# Surrogate-model predictions for possibly hypothetical materials (not simulated directly)

[ML-r2SCAN meta-GGA] Sr42.7Al5.8O51.5 glass (remark: a learned potential made the glass): static k value = 13.3
[ML-r2SCAN meta-GGA] amorphous Ti72Mg16La12 oxide (remark: a learned potential made the glass): static k value = 26.9
[ML-r2SCAN meta-GGA] amorphous As9Se69Te22 (remark: a learned potential made the glass): static k value = 15.2
[ML-r2SCAN meta-GGA] amorphous N67In33 oxide (remark: a learned potential made the glass): static k value = 9.4